Properties predicted by machine learning for possibly hypothetical materials (not calculations)

ML-r²SCAN predicts that amorphous As60Al40 oxide (remark: a learned potential made the glass) has a formation energy per atom (ΔE_f) of -2.38 eV atom⁻¹.
ML-r²SCAN gives Ga3LuO6 (F-43m, no. 216) a ΔH_f of -2.48 eV atom⁻¹.
ML-r2SCAN+rVV10 with HSE06 band edges gives cubic HfO2(111) contacted by Pd(100) (remark: this method failed a lab check) an n-type SBH of 2.53 eV.
ML-r2SCAN with HSE06 band edges gives Si at the Al position in Ag2Al2SeS3 (C2, no. 5) (in the growth that favours it most) (remark: further charges may be stable) a formation energy with the Fermi level at midgap of 0.55 eV.
ML-r²SCAN gives Co15ScZr16O56 (C2, no. 5) a ΔH_f of -2.64 eV atom⁻¹.
ML-r2SCAN+rVV10 with HSE06 band edges gives F-43m NbRuSb(110) on P63mc ZnO(11-20) a valence band offset E_v(NbRuSb) − E_v(ZnO) of 2.11 eV.
ML-r2SCAN+rVV10 predicts that Sr3InN3 (10-10) (P63/m, no. 176) has an IP of 3.29 eV.
ML-r²SCAN predicts that TaPd12Zn3 (P4/mmm, no. 123) has an incompressibility of 180 GPa.
ML-r²SCAN gives YNb7O19 (P321, no. 150) (remark: without LO-TO splitting) an ω_max(Γ) of 922 cm-1.
ML-r2SCAN+rVV10 gives Tl3BSe3 (P21/m, no. 11) an estimated energy gap of 0.94 eV.
ML-r2SCAN+rVV10 gives TiO2-terminated cubic perovskite-type SrTiO3(001) covered by La(111) (remark: this method failed a lab check) an interfacial cleavage energy of 2.60 J m⁻².
ML-r2SCAN+rVV10 gives amorphous In46Al43Si11 oxide (remark: a learned potential made the glass) a formation energy per atom (E_form) of -2.52 eV atom⁻¹.
ML-r²SCAN gives CsCdAlTe3 (001) (C2/c, no. 15) a surface energy σ of 0.17 J m⁻².
ML-r2SCAN+rVV10 gives amorphous silicon niobium zirconium oxide (Si0.56Nb0.23Zr0.21O2.115) (remark: a learned potential made the glass) an E of 67 GPa.
ML-r²SCAN predicts that rubidium perchlorate (RbClO4) (F-43m, no. 216) has a modulus of elasticity in shear of 7.1 GPa.
ML-r2SCAN+rVV10 gives NaTe2F9 (Fddd, no. 70) a ΔH_f of -2.43 eV atom⁻¹.
ML-r2SCAN+rVV10 gives Hf8H12N2S8Ca (P21/c, no. 14) a modulus of elasticity in shear of 54 GPa.
ML-r2SCAN+rVV10 gives a two-layer TaTe4Br slab (remark: this method failed a lab check) a reversible work of separation per unit interface area of 0.300 J m⁻².
ML-r²SCAN gives the crystalline Mo3AlC4/ZrO2 interface (remark: a learned potential made the glass; this method failed a lab check) an eWF of 3.92 eV.
ML-r2SCAN+rVV10 gives Sc5SNCl5 (P4mm) an incompressibility of 45.7 GPa.
ML-r²SCAN predicts that the largely disordered AgPb/Al2O3 interface (remark: a learned potential made the glass; this method failed a lab check) has an eWF of 3.99 eV.
ML-r2SCAN+rVV10 with HSE06 band edges gives Cmc21 BaZnF4(010) on Pnma SrV2O6(100) a valence band offset E_v(BaZnF4) − E_v(SrV2O6) of 1.01 eV.
ML-r²SCAN gives NiBe2 (111) (I4/mmm, no. 139) a work function Φ of 4.71 eV.
ML-r²SCAN predicts that VOsSb (001) (Pnma, no. 62) has a work function Φ of 4.32 eV.
ML-r2SCAN with HSE06 band edges gives the O self-interstitial in Li5BiO (Pnma, no. 62) (in the growth that favours it most) (remark: further charges may be stable) a formation energy with the Fermi level at midgap of 1.42 eV.
ML-r²SCAN gives Pr4RuHg (F-43m, no. 216) (remark: without LO-TO splitting) an ω_max(Γ) of 157 cm-1.
ML-GGA-PBEsol gives Nb4Ta11 (C2/m, no. 12) a ΔH_f of 0.01 eV atom⁻¹.
ML-r2SCAN+rVV10 predicts that Ba2CuInS4 (011) (P21/c, no. 14) has an IP of 4.00 eV.
ML-GGA-PBEsol gives ZrGeO3 (R-3, no. 148) a modulus of elasticity in shear of 20.8 GPa.
ML-r2SCAN+rVV10 with HSE06 band edges predicts that a TlBiS2(10-11)/SrTiO3(110) stack has a valence band offset E_v(TlBiS2) − E_v(SrTiO3) of 2.28 eV.
ML-r2SCAN+rVV10 with HSE06 band edges predicts that lithium niobate-type LiNbO3(11−20) covered by Nb(110) has an n-type SBH of 0.76 eV.
ML-r²SCAN predicts that Rb2Na2UTeO8 (I4/mmm, no. 139) has a ΔH_f of -2.17 eV atom⁻¹.